Estimates from a network trained on simulations for materials that may not exist (not calculations)

crystal, method, remark, metal gate effective work function [eV]
"Hf3Cr electrode on Al2O3, interfacial oxygen 7 nm⁻²", ML-r²SCAN, a learned potential made the glass; this method failed a lab check, 3.44
"crystalline PbC electrode on Al2O3, interfacial oxygen 4.5 nm⁻²", ML-r²SCAN, a learned potential made the glass; this method failed a lab check, 4.56
Be3Mo on amorphous HfO2, ML-r²SCAN, a learned potential made the glass; this method failed a lab check, 3.66
crystalline Hf3PtN4 electrode on ZrO2, ML-r²SCAN, a learned potential made the glass; this method failed a lab check, 3.97
Zn3Ta electrode on HfO2, ML-r²SCAN, a learned potential made the glass; this method failed a lab check, 3.79
"Mo3Ag electrode on ZrO2, interfacial oxygen 4.5 nm⁻²", ML-r²SCAN, a learned potential made the glass; this method failed a lab check, 4.37
V on amorphous SiO2, ML-r²SCAN, a learned potential made the glass; this method failed a lab check, 3.92
Ru3Al on amorphous ZrO2, ML-r²SCAN, a learned potential made the glass; this method failed a lab check, 4.30
"MoOs electrode on HfO2, interfacial oxygen 2 nm⁻²", ML-r²SCAN, a learned potential made the glass; this method failed a lab check, 4.30
IrTc electrode on Al2O3, ML-r²SCAN, a learned potential made the glass; this method failed a lab check, 4.60
Au3W on amorphous Al2O3, ML-r²SCAN, a learned potential made the glass; this method failed a lab check, 4.72
HfLu on amorphous Al2O3, ML-r²SCAN, a learned potential made the glass; this method failed a lab check, 3.45
Ag3Zr electrode on SiO2, ML-r²SCAN, a learned potential made the glass; this method failed a lab check, 3.89
CdTi electrode on HfSiO4, ML-r²SCAN, a learned potential made the glass; this method failed a lab check, 3.90
BaOs electrode on ZrO2, ML-r²SCAN, a learned potential made the glass; this method failed a lab check, 3.56
NiV electrode on ZrO2, ML-r²SCAN, a learned potential made the glass; this method failed a lab check, 4.14